ML estimates for materials that may not exist.

crystal & method & remark & result \\
\hline
ZnS(110) with a MgEr overlayer & ML-DFT-r2SCAN & - & energy per unit interface area -2.6 J/m^2 \\
Ge$_{0.48}$Sb$_{0.2}$S$_{0.32}$ glass & ML-r²SCAN+rVV10 & a learned potential made the glass & gravimetric density 4.6 g/cm^3 \\